Estimated by a model fitted to DFT

formula & method & remark & work of separation [J/m²] \\
\hline
ZrTe (11$\bar{2}$0) (P$\bar{6}$m2) covered by Zn (0001) (P6$_3$/mmc) & ML-estimated r2SCAN+rVV10 & - & 1.3 \\
NiSi$_2$ (110) (Fm$\bar{3}$m) covered by Fe$_4$N (110) (Pm$\bar{3}$m) & ML-estimated r2SCAN+rVV10 & - & 3.7 \\
Im-3m W(111) on R3m NiS(11-20) & ML-estimated r2SCAN+rVV10 & - & 3.8 \\
Te$_2$O$_5$ (10$\bar{1}$) (P2$_1$) covered by HfTe$_2$ (0001) (P$\bar{3}$m1) & ML-estimated r2SCAN+rVV10 & this method failed a lab check: work of separation & 0.2 \\
NaHF$_2$ (01$\bar{1}$2) (R$\bar{3}$m) covered by Ca$_2$SiO$_4$ (100) (Pnma) & ML-estimated r2SCAN+rVV10 & - & 0.9 \\
Be (0001)–SrMoO$_4$ (001) interface & ML-estimated r2SCAN+rVV10 & this method failed a lab check: a work of adhesion's change between two substrates & 0.5 \\
YB$_2$ (11$\bar{2}$0) (P6/mmm) covered by SrAg$_5$ (0001) (P6/mmm) & ML-estimated r2SCAN+rVV10 & - & 2.1 \\
TiSi$_2$ (010) (Cmcm) covered by YGa$_2$ (11$\bar{2}$0) (P6/mmm) & ML-estimated r2SCAN+rVV10 & - & 2.8 \\
CrSBr (001) (Pmmn) covered by Ta$_2$C (01$\bar{1}$1) (P$\bar{3}$m1) & ML-estimated r2SCAN+rVV10 & this method failed a lab check: work of separation & 0.5 \\
BeF$_2$ (10$\bar{1}$1) (P3$_1$21) covered by Ni$_2$In$_3$ (10$\bar{1}$0) (P$\bar{3}$m1) & ML-estimated r2SCAN+rVV10 & this method failed a lab check: work of separation & 0.5 \\
YB$_{12}$ (100) (Fm$\bar{3}$m) covered by NdGa$_2$ (0001) (P6/mmm) & ML-estimated r2SCAN+rVV10 & - & 3.1 \\
Sr$_2$Ru$_3$O$_{10}$ (10$\bar{1}$) (C2/m) covered by Pt (110) (Fm$\bar{3}$m) & ML-estimated r2SCAN+rVV10 & - & 2.4 \\
P2/c InNbO4(11-1) on P-421m BaS3(001) & ML-estimated r2SCAN+rVV10 & - & 0.7 \\
Mo(110) on Ca-ended CaSnO3(010) (orthorhombic perovskite structure) & ML-estimated r2SCAN+rVV10 & this method failed a lab check: a work of adhesion's change between two substrates & 1.5 \\
Si$_2$N$_2$O (110) (Cmc2$_1$) covered by NiAs (10$\bar{1}$0) (P6$_3$/mmc) & ML-estimated r2SCAN+rVV10 & this method failed a lab check: work of separation & 1.3 \\
V$_2$C (010) (Pbcn) covered by Co (10$\bar{1}$1) (P6$_3$/mmc) & ML-estimated r2SCAN+rVV10 & - & 4.5 \\
I41md TaAs(103) on Im-3m Fe(100) & ML-estimated r2SCAN+rVV10 & - & 3.2 \\
YRh$_2$ (111) (Fd$\bar{3}$m) covered by Ni$_3$S$_2$ (21$\bar{3}$1) (R32) & ML-estimated r2SCAN+rVV10 & - & 2.9 \\
ThNi$_2$ (0001) (P6/mmm) covered by TaB$_2$ (0001) (P6/mmm) & ML-estimated r2SCAN+rVV10 & - & 5.2 \\
MgTe (11$\bar{2}$0) (P6$_3$mc) covered by Mo$_2$B (001) (I4/mcm) & ML-estimated r2SCAN+rVV10 & this method failed a lab check: work of separation & 1.7 \\
CaBr$_2$ (010) (Pnnm) covered by NaI (100) (Fm$\bar{3}$m) & ML-estimated r2SCAN+rVV10 & - & 0.3 \\
WN (0001) (P$\bar{6}$m2) covered by YPt$_3$ (110) (Pm$\bar{3}$m) & ML-estimated r2SCAN+rVV10 & - & 5.3 \\
Pm-3m HfIr3(111) on P4/nmm PrOCl(001) & ML-estimated r2SCAN+rVV10 & this method failed a lab check: work of separation & 0.8 \\
SiO$_2$ (001) (P4$_1$2$_1$2) covered by HoRh (110) (Pm$\bar{3}$m) & ML-estimated r2SCAN+rVV10 & this method failed a lab check: work of separation & 2.9 \\
In (101) (I4/mmm) covered by Nb$_3$B$_2$ (100) (P4/mbm) & ML-estimated r2SCAN+rVV10 & - & 2.7 \\
Fddd TiGe2(111) on Pm-3m BaSnO3(100) & ML-estimated r2SCAN+rVV10 & this method failed a lab check: work of separation & 1.3 \\
P42/mnm MoO2(100) on P-3m1 SnS2(0001) & ML-estimated r2SCAN+rVV10 & this method failed a lab check: work of separation & 0.2 \\
Pbcn V2C(110) on F-43m BN(110) & ML-estimated r2SCAN+rVV10 & this method failed a lab check: work of separation & 3.3 \\
Ru (0001) (P6$_3$/mmc) covered by PrHg (111) (Pm$\bar{3}$m) & ML-estimated r2SCAN+rVV10 & - & 3.1 \\
Ba$_2$MgWO$_6$ (110) (Fm$\bar{3}$m) covered by YScO$_3$ (001) (Pnma) & ML-estimated r2SCAN+rVV10 & - & 1.7 \\
R-3c LaAlO3(11-20) on Fm-3m KCl(110) & ML-estimated r2SCAN+rVV10 & - & 0.5 \\
BaTiO$_3$ (110) (P4mm) covered by NaErS$_2$ (10$\bar{1}$4) (R$\bar{3}$m) & ML-estimated r2SCAN+rVV10 & - & 0.8 \\